Sr₂V₁₄Cu₃Os₇Rh₇ (P4/nmm) / ML-r2SCAN meta-GGA / Drude plasma energy ħΩ_p 2.72 eV